# Output of a DFT surrogate for possibly hypothetical materials (not first-principles results)

RuAl(110)–CeO₂(111) (fluorite structure) interface; ML-r2SCAN+rVV10 (remark: this method failed a lab check); work of interfacial separation per unit area: 1.9 J m⁻²